Machine-learned estimates follow: all values approximate what the named method would give, and none is a calculation or measurement. Some random noise has been added.

As for one Sc atom adsorbed on the sheet paired with Cr at a site normally held by W at nearest-neighbour distance in monolayer WSe2, the pair binding energy (energy of the isolated neutral defects minus that of the neutral pair) with ML-estimated HSE06 comes out at 1.6 eV.
Here the binding energy (drop in energy from two distant neutral defects to one neutral pair) for a defect pair in germanium with Nb on a host lattice site next to an extra Zn atom between lattice sites is given by ML-estimated HSE06 as about 1.34 eV.
For a vacancy with three Be and one Al on neighbouring lattice sites in germanium (remark: all defects neutral), we find the ML-estimated HSE06 total cluster binding energy to be about 2.1 eV.
This section concerns an interface holding 4.3e14 S atoms per square centimetre between Zn(0001) and B-ended CuAl2-type W2B(001) (remark: this method has passed no lab check, and failed one on pairs that react), whose work of separation (relaxed, with the impurity staying on whichever surface gives the lower energy) in ML-estimated r2SCAN+rVV10 is 1.07 J/m².
For a system consisting of baddeleyite-type ZrO2(-111) covered first with 0.25 ML of C and then with Ni(001) (remark: this method failed a lab check: a work of adhesion's change between two substrates), the ML-estimated r2SCAN+rVV10 relaxed work of separation is about 0.92 J/m2.
As for an interface between NbSi2 and SiGe(001) containing the Be_Si substitutional defect (remark: an idealized interface), the best-site segregation energy with ML-estimated r2SCAN comes out at -0.76 eV.
ML-estimated HSE06 | a single Mn atom replacing Mo adjacent to one F atom in an interstitial position in bulk 2H-MoS2 | binding energy (energy released when two neutral defects form a neutral pair) | about 0.9 eV
In the case of F at an interstitial site with P substituting for O as its nearest neighbour in monoclinic HfO2 (remark: all defects neutral), the pair binding energy from ML-estimated HSE06 is about 2.27 eV.
Next is a single Al interstitial paired with substitutional Te on the N site at nearest-neighbour distance in wurtzite GaN, where ML-estimated HSE06 puts the binding energy (separated minus paired, all defects neutral) at -0.54 eV.
ML-estimated r2SCAN segregation energy per atom (most stable interface position minus a position inside the semiconductor) for Se occupying one Si site at the boundary between SiGe(001) and a film of Cr3Ge (remark: an idealized interface): -1.96 eV.
The short answer is that the ML-estimated HSE06 interstitial-to-cluster binding energy for Ge (Fd-3m) containing interstitial Mn attached to the vacancy-centred N3V cluster (remark: all defects neutral) is about 2.2 eV.
For Ge on a host lattice site at the interface that Si(001) forms with amorphous Y0.6B0.4O1.5 (remark: an idealized interface; a learned potential made the glass), the minimum segregation energy (interface minus semiconductor interior, at the most favourable site) expected from ML-estimated r2SCAN is -0.22 eV.
The ML-estimated HSE06 prediction for the pair binding energy (neutral charge states, negative if unbound) of one Pt atom in an interstitial position as a nearest neighbour of an interstitial Au atom in tetragonal SrTiO3 is about 2.12 eV.
In ML-estimated HSE06, the pair stabilization energy (energy saved by combining two neutral defects into a neutral complex) associated with a defect pair in Ge with interstitial S next to the F interstitial is about 1.1 eV.
Checked the ML-estimated HSE06 pair binding energy for Cr at an interstitial site and interstitial Sc in adjacent positions in the anatase TiO2 lattice (remark: all defects neutral) and got -0.1 eV.
For a defect pair in GaSb with interstitial Cu next to one Ti atom in an interstitial position, the binding energy (energy released when two neutral defects form a neutral pair) expected from ML-estimated HSE06 is 0.83 eV.
In ML-estimated HSE06, the neutral binding energy (referenced to the two isolated neutral defects, positive if pairing is favoured) associated with substitutional Sb on the In site and the Zr interstitial in adjacent positions in the zinc-blende InP lattice is 1.1 eV.
